A fitted model's guesses for real and hypothetical materials:

According to ML-GW (G₀W₀@HSE06), NiAl2S4 (space group R-3m) has a predicted band gap of 2.8 eV. At the ML-DFT-HSE06 level, TlGa₃Cl₈ (space group #12) shows a predicted band gap of 4.9 eV. At the ML-DFT-HSE06 level, Y₁₀Th₅H₄O₂₀I₆ (space group #12) shows a predicted band gap of 3.6 eV. According to ML-DFT-HSE06, Co₅Si₄Se₆ (space group #144) has a predicted band gap of 0.2 eV. At the ML-DFT-HSE06 level, Cd8Ni5O16 (space group Pmmm) shows a predicted band gap of 0.5 eV. At the ML-DFT-HSE06 level, Li5CuF8 (space group P1) shows a predicted band gap of 3.4 eV. According to ML-DFT-HSE06, KMgAl₃TiSi₂O₁₂ (space group #5) has a predicted band gap of 5.5 eV. According to ML-DFT-HSE06, Cs₃Mn₂TlBr₄Cl₄ (space group #11) has a predicted band gap of 4.7 eV. At the ML-DFT-HSE06 level, Cs₂Sc₂PoS₃ (space group #12) shows a predicted band gap of 1.6 eV. According to ML-DFT-HSE06, CaMnHg₉Te₆Cl₁₀ (space group #2) has a predicted band gap of 2.3 eV. At the ML-DFT-HSE06 level, I₂LiMnH₆ (space group #164) shows a predicted band gap of 3.3 eV. At the ML-DFT-HSE06 level, Cd3PoS2 (space group Fdd2) shows a predicted band gap of 1.1 eV. According to ML-DFT-HSE06, Zn₂Co₃O₈ (space group #186) has a predicted band gap of 2.2 eV. According to ML-DFT-HSE06, Lu₄BiTa₁₁O₃₆ (space group #2) has a predicted band gap of 3.5 eV. According to ML-DFT-HSE06, NiCr11O16 (space group P-1) has a predicted band gap of 1.4 eV. At the ML-DFT-HSE06 level, SrBe₂Ge₂O₇ (space group #14) shows a predicted band gap of 5.9 eV.